These notes report only estimates from a machine-learned model of what the named methods would give, not calculations or measurements. Some random noise has been added.

Entry for the CBeV cluster in Si (Fd-3m): ML-estimated HSE06 full dissociation energy (cost of separating the cluster into a vacancy and individual dopants, all neutral) = about 2.06 eV.
The value we adopt for the ML-estimated r2SCAN relaxed work of separation of the Ni(111)/RuO2(110) (rutile structure) interface with C at a coverage of 1/2 ML (remark: not checked against measurements) is 1.4 J/m2.
The table lists the ML-estimated HSE06 defect-pair binding energy for the first-neighbour pair formed by a substitutional Te atom and a single Cr interstitial in Ge (Fd-3m) (remark: all defects neutral) as 0.40 eV.
For the C_Si substitutional defect at the interface that Si(110) forms with NiAl (CsCl type) (remark: an idealized interface), the ML-estimated r2SCAN dopant segregation energy (best interface site relative to the semiconductor interior, negative if the interface is preferred) is -1.0 eV.
The predicted binding energy (separated minus paired, all defects neutral) for substitutional Na on the Zr site paired with the Re_Zr substitutional defect at nearest-neighbour distance in zircon, ZrSiO4, using ML-estimated HSE06, is 3.8 eV.
Method: ML-estimated HSE06; property: pair binding energy (energy of the isolated neutral defects minus that of the neutral pair); structure: Y occupying one W site adjacent to the Re-on-W substitution in bulk 2H-WS2; value: 0.9 eV.
If you need the neutral-pair binding energy for the nearest-neighbour configuration of As occupying one Ge site and the W_Ge substitutional defect in SiGe, ML-estimated HSE06 gives 1.3 eV.
The ML-estimated r2SCAN functional places the minimum segregation energy (interface minus semiconductor interior, at the most favourable site) for the Zn_Si substitutional defect at the interface between ZrGa and Si(110) (remark: an idealized interface) at about -2.5 eV.
[ML-estimated r2SCAN] The interface segregation energy (lowest-energy interface site minus semiconductor bulk site) for the YH2 (relaxed from COD 9009050)/Si(001) interface with an interstitial Pd atom (remark: an idealized interface) is about -1.1 eV.
